Within ML-r2SCAN meta-GGA, the (110) surface of Mn2SnS4 (Cmmm) is found to have a surface energy of 0.48 J/m2.
Within ML-r2SCAN meta-GGA, the (111) surface of LaPt (Cmcm) is found to have a surface energy of 0.90 J/m2.
Within ML-r2SCAN meta-GGA, the (001) surface of HfRhPdCu (Pmmm) is found to have a surface energy of 2.14 J/m2.
The (01-18) surface of Zr2SnN (R-3m) was studied in ML-r2SCAN meta-GGA, where its surface energy equals 1.26 J/m2.